Neural-network predictions for known or invented materials (not simulated directly)

[ML-r2SCAN+rVV10] I41md TaAs(001) on Fd-3m Si(110), fit 2 (remark: this method failed a lab check): work of separation = 3.95 J/m^2
[ML-DD-RSH-CAM] Mg3AlSb3 (Cmce), interstitial Al (remark: further charges may be stable): (1+/0) CTL above the VBM = 0.76 eV
[ML-r²SCAN] Sc2VCo3 (P63/mmc, No. 194): plasma energy = 2.82 eV
[ML-r²SCAN] Nb3Ni2 (I4/mmm, No. 139): K0 = 197 GPa
[ML-r2SCAN+rVV10] Ba2CuInS4 (C222, No. 21), (110) face: ionisation energy = 4.10 eV
[an ML model of a dielectric-dependent hybrid+SOC] K0.5Na0.5Ta0.75Nb0.25O3/BiAl0.75Sc0.25O3 on BiAl0.75Sc0.25O3(001) (remark: this method failed a lab check): CBO (second layer − the first layer) = 0.45 eV
[ML-r²SCAN] VFeC2 (Amm2, No. 38): plasma energy = 3.09 eV
[ML-r²SCAN] Ba6Hf5SbO17N (Pmmm): ion-clamped dielectric constant = 4.49